ML-DFT (r2SCAN) predicts that a-B63Zr25Si12 (remark: a learned potential made the glass) has a formation energy of -0.40 eV/atom. ML-r2SCAN+rVV10 gives amorphous Mo36B25Sr22La17 oxide (remark: a learned potential made the glass) a formation energy of -2.88 eV/atom. ML-r2SCAN+rVV10 gives amorphous Zr38Zn30Al20Ti12 oxynitride with 31% N (remark: a learned potential made the glass) a formation energy of -2.46 eV/atom. ML-r2SCAN+rVV10 gives amorphous Ni91Hf9 oxide (remark: a learned potential made the glass) a formation energy of -1.71 eV/atom. ML-r2SCAN+rVV10 predicts that amorphous Si75Zn17Sr8 oxide (remark: a learned potential made the glass) has a formation energy of -2.83 eV/atom. ML-r2SCAN+rVV10 predicts that amorphous Bi51Zr42B7 oxide (remark: a learned potential made the glass) has a formation energy of -2.45 eV/atom. ML-r2SCAN+rVV10 gives a-Lu2O3-HfO2-La2O3 (42.5 mol% HfO2 and 15 mol% La2O3, balance Lu2O3) (remark: a learned potential made the glass) a formation energy of -3.75 eV/atom. ML-r2SCAN+rVV10 predicts that amorphous Ti37Te49Se14 (remark: a learned potential made the glass) has a formation energy of -0.59 eV/atom. ML-DFT (r2SCAN) predicts that Nb66Si18B8Cu8 amorphous alloy (remark: a learned potential made the glass) has a formation energy of -0.21 eV/atom. ML-r2SCAN+rVV10 gives a-SiO2-ZrO2-MgO (23 mol% ZrO2 and 5 mol% MgO, balance SiO2) (remark: a learned potential made the glass) a formation energy of -3.10 eV/atom. ML-r2SCAN+rVV10 predicts that amorphous B54La24Ag22 oxide (remark: a learned potential made the glass) has a formation energy of -2.62 eV/atom. ML-r2SCAN+rVV10 predicts that a-TeO1.02N0.65 (remark: a learned potential made the glass) has a formation energy of -0.66 eV/atom.